Surrogate-model predictions

Compound; Method; Work of separation W_sep [J/m²]
cubic BaTe(100)/monoclinic InTaO₄(010) junction; ML-r2SCAN+rVV10; 1.34